Surrogate-model predictions

Fm-3m YH2(110) on Pnma CaTiO3(100) by ML-estimated r2SCAN+rVV10 (remark: this method failed a lab check: work of separation) → work of separation per unit area 1.86 J m⁻²
Immm CsS(011) on R-3m MgCN2(01-12) by ML-estimated r2SCAN+rVV10 → work of separation per unit area 0.26 J m⁻²
P63/mmc Tc(0001) on Fm-3m K2Pt(111) by ML-estimated r2SCAN+rVV10 (remark: this method failed a lab check: work of separation) → work of separation per unit area 0.71 J m⁻²
SrF2(111) [Fm-3m]/Ag2O3(110) [Fdd2] by ML-estimated r2SCAN+rVV10 → work of separation per unit area 0.71 J m⁻²
P4/mmm CoPt(101) on C2/c Ta2O5(110) by ML-estimated r2SCAN+rVV10 (remark: this method failed a lab check: work of separation) → work of separation per unit area 1.01 J m⁻²
Al2O3(0001) [R-3c]/LaCuOSe(101) [P4/nmm] by ML-estimated r2SCAN+rVV10 → work of separation per unit area 1.78 J m⁻²
ZrIr3(110) [Pm-3m]/Ti3AlN(110) [Pm-3m] by ML-estimated r2SCAN+rVV10 → work of separation per unit area 7.23 J m⁻²
P4mm PbTiO3(100) on I4/mmm K2MgH4(001) by ML-estimated r2SCAN+rVV10 → work of separation per unit area 1.66 J m⁻²
Pm-3m TbZn(110) on R-3c Ga2O3(01-12) by ML-estimated r2SCAN+rVV10 (remark: this method failed a lab check: work of separation) → work of separation per unit area 2.49 J m⁻²
AlInP2(100) [P-4m2] [zincblende (110)]/SrCN2(11-20) [R-3m] by ML-estimated r2SCAN+rVV10 → work of separation per unit area 1.1 J m⁻²
ZrH2(101) [I4/mmm]/Ti2O(0001) [P-3m1] by ML-estimated r2SCAN+rVV10 → work of separation per unit area 3.21 J m⁻²
Nb(111) [Im-3m]/AgCuS(001) [Cmcm] by ML-estimated r2SCAN+rVV10 (remark: this method failed a lab check: work of separation) → work of separation per unit area 3.56 J m⁻²